Surrogate-model predictions

[surrogate r²SCAN+rVV10] tetragonal ZrO₂(100) on top of orthorhombic Si₂N₂O(110): work of separation (WoS) = 2.5 J m-2
[surrogate r²SCAN+rVV10] cubic FeNi₃(111) on top of orthorhombic Rb₂P₃(111) (remark: this method failed a lab check: work of separation): work of separation (WoS) = 1.42 J m-2
[surrogate r²SCAN+rVV10] hexagonal ScB₂(101̄1) on top of hexagonal Cd(101̄0): work of separation (WoS) = 1.81 J m-2
[surrogate r²SCAN+rVV10] Im-3m Na(111) on P-3m1 Tm2O2S(0001) (remark: this method failed a lab check: work of separation): work of separation (WoS) = 1.06 J m-2
[surrogate r²SCAN+rVV10] cubic SrPd₂(111) on top of hexagonal Co(0001): work of separation (WoS) = 2.07 J m-2
[surrogate r²SCAN+rVV10] Fm-3m SrCl2(110) on Ia-3 Sc2O3(110): work of separation (WoS) = 1.15 J m-2
[surrogate r²SCAN+rVV10] CuAu(101) on a MgO(110) substrate (remark: this method failed a lab check: a work of adhesion's change between two substrates): interfacial cleavage energy = 1.54 J m-2
[surrogate r²SCAN+rVV10] cubic Al(100) on top of orthorhombic Ru₄Si₃(001): work of separation (WoS) = 3.27 J m-2